compound; theory; shortest nearest-neighbor distance across the interface [Å]
Fm-3m Rb2S(110) on P-42m AgIn5Se8(001); ML-r²SCAN+rVV10; 2.3
Pnma Ca₂Sn(101)/P4₂/n Nb₃Si(100) stack; ML-r²SCAN+rVV10; 2.8
P-3m1 SnS₂(0001)/Fm-3m PbTe(100) stack, coincidence cell 2; ML-r²SCAN+rVV10; 3.5
Pm-3m LaPb₃(110)/I-42d AgGaTe₂(110) stack; ML-r²SCAN+rVV10; 2.9
F-43m BN(110)/F-43m GaAs(110) stack; ML-r²SCAN+rVV10; 2.2
R-3m Ge4As2Te7(0001) on Pmmn Cu3Ge(001); ML-r²SCAN+rVV10; 2.6
I4/mmm Ba2ZnN2(001) on Pnma MoO3(100); ML-r²SCAN+rVV10; 2.7
F-43m TmNiSb(100)/Fd-3m Si(110) stack, coincidence cell 2; ML-r²SCAN+rVV10; 2.2
R-3c PrAlO₃(11-20)/F-43m InSb(110) stack; ML-r²SCAN+rVV10; 2.2
P6₃/mmc CuScO₂(10-10)/Fm-3m LiF(100) stack, coincidence cell 2; ML-r²SCAN+rVV10; 2.0
I41md NbAs(101) on Fm-3m CaF2(111); ML-r²SCAN+rVV10; 2.2
Fm-3m ThO₂(111)/Ia-3 Dy₂O₃(110) stack; ML-r²SCAN+rVV10; 2.2
P-3m1 SrMg₂Sb₂(0001)/P6₃/mmc MoSe₂(0001) stack; ML-r²SCAN+rVV10; 2.9
I4/mmm Mn2Au(001) on Fm-3m MgS(100); ML-r²SCAN+rVV10; 2.6
Pnma LaLuO₃(001)/Pnma NdGaO₃(100) stack; ML-r²SCAN+rVV10; 2.0
Fm-3m NaBr(110)/Fd-3m Si(110) stack; ML-r²SCAN+rVV10; 2.5